Surrogate-model predictions

Q: What does estimated r2SCAN+rVV10 give for a MgRh2O4(110)/PtAs2(110) stack?
A: The interface separation energy is 2.26 J/m².

Task: estimate the estimated r2SCAN+rVV10 result for a Ta(110)/HfB12(100) stack.
Answer: interface separation energy 5.49 J/m²

Q: What does estimated r2SCAN+rVV10 give for a BaSnF6(11-20)/CsGeI3(11-20) stack?
A: The interface separation energy is 0.19 J/m².

Q: What does estimated r2SCAN+rVV10 give for a BaNb7O9(001)/TiRu(110) stack?
A: The interface separation energy is 2.19 J/m².

Task: estimate the estimated r2SCAN+rVV10 result for a FeNi(001)/Nb3Au(100) stack.
Answer: interface separation energy 4.31 J/m²

Task: estimate the estimated r2SCAN+rVV10 result for P-6m2 WC(10-10) on I4/mmm WSi2(110).
Answer: interface separation energy 3.98 J/m²

Task: estimate the estimated r2SCAN+rVV10 result for Fm-3m ScSe(100) on P4/mmm TiAlN2(001) [rock salt (100)].
Answer: interface separation energy 0.96 J/m²

Task: estimate the estimated r2SCAN+rVV10 result for I4/mmm TiAl3(001) on P63/mcm Nb5N6(10-10).
Answer: interface separation energy 4.06 J/m²